| Formula | Space group | Functional | m_h* along c [m_0] |
|---|---|---|---|
| rhombohedral Cs2HBr | R-3m | ML-r2SCAN+rVV10 | 9.0 |